Neural-network predictions (not simulated directly)

Task: estimate the ML-r²SCAN+rVV10 result for Tl(0001) in contact with tugarinovite-structured MoO$_2$(100) (remark: this method failed a lab check).
Answer: work of separation 0.8 J/m²

Task: estimate the ML-r²SCAN+rVV10 result for Co(0001) in contact with B-type pentoxide-structured Ta$_2$O$_5$(110) (remark: this method failed a lab check).
Answer: work of separation 1.3 J/m²

Task: estimate the ML-r²SCAN+rVV10 result for Pt(111) in contact with aluminium diboride-structured ScB$_2$(10$\bar{1}$1) (remark: this method failed a lab check).
Answer: work of separation 4.4 J/m²

Task: estimate the ML-r²SCAN+rVV10 result for CoAl(110) on SrO(110) (rock salt structure) (remark: this method failed a lab check).
Answer: work of separation 1.5 J/m²

Q: What does ML-r²SCAN+rVV10 give for Cr(110) in contact with fluorite-structured CaF$_2$(110) (remark: this method failed a lab check)?
A: The work of separation is 0.7 J/m².

Task: estimate the ML-r²SCAN+rVV10 result for Al$_3$Sc(111) in contact with rhenium trioxide-structured ReO$_3$(110) (remark: this method failed a lab check).
Answer: work of separation 2.6 J/m²

Q: What does ML-r²SCAN+rVV10 give for CuAu(101) in contact with TiSi-terminated Mn5Si3-structured Ti$_5$Si$_3$(10$\bar{1}$1) (remark: this method failed a lab check)?
A: The work of separation is 3.0 J/m².

Task: estimate the ML-r²SCAN+rVV10 result for NiAl(110) in contact with C49-structured ZrSi$_2$(001) (remark: this method failed a lab check).
Answer: work of separation 2.7 J/m²

Q: What does ML-r²SCAN+rVV10 give for Bi(0001) in contact with TiSi-terminated Mn5Si3-structured Ti$_5$Si$_3$(10$\bar{1}$1) (remark: this method failed a lab check)?
A: The work of separation is 1.5 J/m².

Task: estimate the ML-r²SCAN+rVV10 result for TiAl(101) in contact with zircon-structured YPO$_4$(100) (remark: this method failed a lab check).
Answer: work of separation 0.9 J/m²

Q: What does ML-r²SCAN+rVV10 give for K(110) in contact with CrB-structured TaB(111) (remark: this method failed a lab check)?
A: The work of separation is 1.1 J/m².

Q: What does ML-r²SCAN+rVV10 give for Bi(0001) in contact with ZrO$_2$(210) (polar orthorhombic hafnia type) (remark: this method failed a lab check)?
A: The work of separation is 0.5 J/m².

Q: What does ML-r²SCAN+rVV10 give for Os(0001) in contact with Nb-terminated aluminium diboride-structured NbB$_2$(0001) (remark: this method failed a lab check)?
A: The work of separation is 6.2 J/m².

Task: estimate the ML-r²SCAN+rVV10 result for Re(0001) in contact with Ti-terminated aluminium diboride-structured TiB$_2$(0001) (remark: this method failed a lab check).
Answer: work of separation 5.7 J/m²

Task: estimate the ML-r²SCAN+rVV10 result for Pd(111) in contact with FeSi-structured RhSi(001) (remark: this method failed a lab check).
Answer: work of separation 3.8 J/m²

Q: What does ML-r²SCAN+rVV10 give for Zn(0001) in contact with MnP-structured NiGe(011) (remark: this method failed a lab check)?
A: The work of separation is 1.5 J/m².